Estimates, from a fitted model

# ML-estimated Debye characteristic temperature [kelvin]
MgYClO₂ (Cmcm) = 445
YbZn₃ (Pnma) = 263
Sc₃TaCo₈ = 375
ZrAl₄Co₂ = 560
Li₂Ni₀.₁₈Fe₀.₈₂ = 329
Co₀.₀₂Ni₀.₉₈ = 471
NbAgBi = 173
Sr₃CdRuO₇ = 373
Ce0.96Ca0.04 = 135
La₀.₉₅Nd₀.₀₅BiSSeO = 215
ScTa₂In = 258
Fe₀.₆₄Co₀.₃₆Ge = 394
Ge₄N₉ = 890
NbSc (Im3̄m) = 271
Mn₆AlGe₆ = 483
BaLa₁₀As₈ = 231
TiCO₄ = 472
TlCuSn₂ = 166
In₂Sb = 135
Ce₀.₃La₀.₇CuGe₂ = 315
Sr₂CdSb₂ = 211
Sm₀.₂Nd₀.₈ScO₃ (Pnma) = 519
SiNiRuRh = 391
CeCuP₂ = 334
LaAgSeRh = 198
SrRhPb2 (Cmcm) = 173
Mg4Pt7As6 = 216
DyPt₄Ag (F4̄3m) = 253
VZr = 213
AsAgBi₀.₃Sb₁.₇ = 184
YIr₂SiN = 297
Gd4Zn5Cr3Ge7 = 296